Estimates for ideal, clean interfaces

We ran ML-r2SCAN+rVV10 on P-3m1 La2O2S(01-11) on top of Pm-3m SrTiO3(100) and found that its work of separation (WoS) is 1.4 J/m2.
When R-3m RbHoS2(10-14) on top of P3121 AlPO4(10-10) is calculated with ML-r2SCAN+rVV10, the work of separation (WoS) is 0.6 J/m2.
When Pm-3m SrTl(110) on top of R-3 Pd20Te7(01-12) is calculated with ML-r2SCAN+rVV10, the work of separation (WoS) is 2.2 J/m2.
We ran ML-r2SCAN+rVV10 on Pm-3m ScAl3(100) on top of P4/mmm MnAl(001) and found that its work of separation (WoS) is 4.1 J/m2.